Estimates, from a fitted model

# ML-estimated heat of formation [eV per atom]; ML-estimated bulk modulus K [GPa]
BiCo2O6P, -1.81 86
Cl4FV, -1.39 9.4
H4LiSc, -0.52 45.4
SnTe6Tl8, -0.30 22.8
thallium(III) selenide, -0.23 22.2
ClZn (space group P4/mmm), -1.08 19.0
Tl2IrClO3, -0.90 40.6
Bi3BrGeO6, -1.44 60
CeGe2O6, -2.52 137
Si3Y (space group I4/mmm), -0.42 91
ClGdSe, -2.32 52
calcium magnesium oxide, -3.18 129
Fe0.85Ni0.15N0.91, -0.15 191
N2TaZn, -0.85 202
Cl2H12O6Zn, -1.11 23.1
ZrFe, -0.19 137